ML estimates:

According to ML-r2SCAN, the (0001) surface of Mg4Ti8Ga2Pd5Rh3 (space group P-3m1) has an E_vac − EF of 3.84 eV.